Estimated by a model fitted to DFT

1. Fm-3m Ni(110)/Fd-3m CoCr2O4(110) interface: estimated r2SCAN+rVV10 (remark: this method failed a lab check: work of separation) W_sep 1.65 J m⁻²
2. Im-3m W(111) on P21/m PbTi3O7(001): estimated r2SCAN+rVV10 (remark: this method failed a lab check: work of separation) W_sep 2.49 J m⁻²
3. P63mc Ru7B3(0001)/Fm-3m Mg2Si(111) interface: estimated r2SCAN+rVV10 (remark: this method failed a lab check: work of separation) W_sep 3.22 J m⁻²
4. Im-3m K(111)/C2/m As2Te3(001) interface: estimated r2SCAN+rVV10 (remark: this method failed a lab check: work of separation) W_sep 1 J m⁻²
5. Fm-3m Ir(100)/Pnma ZrPtGe(100) interface: estimated r2SCAN+rVV10 W_sep 5.61 J m⁻²
6. R-3m B6As(01-12)/P63/mmc GaS(0001) interface: estimated r2SCAN+rVV10 W_sep 0.95 J m⁻²
7. rock salt-structured NbN(110)/CoAl(110) interface: estimated r2SCAN+rVV10 (remark: this method has passed no lab check, and failed one on pairs that react) W_sep 3.35 J m⁻²
8. Pm-3m TiIr3(110)/I4/mmm Ca4P2O(001) interface: estimated r2SCAN+rVV10 (remark: this method failed a lab check: work of separation) W_sep 2.32 J m⁻²
9. I4/mmm Pt2Si(100)/P-421c Pd4Se(100) interface: estimated r2SCAN+rVV10 W_sep 3.47 J m⁻²
10. P-3m1 ZrSe2(0001) on C2/c Nb2O5(001): estimated r2SCAN+rVV10 W_sep 0.21 J m⁻²
11. Pmna PdP2O6(010)/I4/mmm Ba2PbO4(001) interface: estimated r2SCAN+rVV10 W_sep 0.57 J m⁻²
12. Pnma TiB(001)/R3m RbIO3(11-20) interface: estimated r2SCAN+rVV10 (remark: this method failed a lab check: work of separation) W_sep 5.88 J m⁻²